Output of a DFT surrogate for known or invented materials

Pd₃CoZr₄ in Pmm2; ML-r2SCAN meta-GGA; elastic constant C44 52 GPa
V₂NbScO₄ in I4/mmm; ML-r2SCAN meta-GGA; elastic constant C44 89 GPa
LaMgSiF in P4/nmm; ML-r2SCAN meta-GGA; elastic constant C44 47 GPa
Zr16Os4Pt5Rh15 in C2/m; ML-r2SCAN meta-GGA; elastic constant C44 85 GPa
ZnPtGe in P6̄2m; ML-r2SCAN meta-GGA; elastic constant C44 32 GPa
Pt₈SrBaB₂ in P6/mmm; ML-r2SCAN meta-GGA; elastic constant C44 42 GPa
Ir₅SbP in P4/mmm; ML-r2SCAN meta-GGA; elastic constant C44 86 GPa
Hf2AsTe2 in R-3m; ML-r2SCAN+rVV10; elastic constant C44 19 GPa
Ag₅SiF₈ in I4̄; ML-r2SCAN meta-GGA; elastic constant C44 2 GPa
BaAuAl2Si in I4mm; ML-r2SCAN meta-GGA; elastic constant C44 54 GPa
Au₂PtPdAgTi in I4mm; ML-r2SCAN meta-GGA; elastic constant C44 67 GPa
Ir₂NiGa in P4mm; ML-r2SCAN meta-GGA; elastic constant C44 146 GPa